formula, symmetry, method, mean linear thermal expansion at 300 K [ppm/K]
Ba3Sc4O9, "C2/m, monoclinic", ML-DFT (r2SCAN), 10.0
Ac2B15, "R-3m, rhombohedral", ML-DFT (r2SCAN), 4.5